Estimated by a model fitted to DFT

surrogate HSE06 predicts that the Ta-on-Hf substitution and As at a site normally held by Hf side by side in polar orthorhombic HfO2 (remark: shallow levels aren't counted) has a ε(-6/-8) above the valence band maximum of 5.84 eV.
ML-predicted HSE06 predicts that C on Zr's site next to O on Zr's site in monoclinic ZrO2 (remark: shallow levels aren't counted) has a thermodynamic +2/+1 level above the valence band of 1.18 eV.
ML-estimated HSE06 predicts that interstitial N, q = +2 in 3C-SiC has a long-range migration barrier of 2.51 eV.
ML-HSE06 predicts that a complex of H at an interstitial site and the Ni interstitial at nearest-neighbour separation in theta-Al2O3 (remark: shallow levels aren't counted) has an energy of the +1/0 transition above the valence band top of 4.19 eV.
ML-HSE06 gives As on Si's site next to K on Si's site in diamond cubic Si (Fd-3m) (remark: shallow levels aren't counted) a position of the +1/0 level above the VBM of 0.32 eV.
ML-predicted HSE06 gives Al at a Ga site next to interstitial Cl in beta-Ga2O3 (C2/m) (remark: shallow levels aren't counted) a (0/-1) level measured from the valence band maximum of 3.57 eV.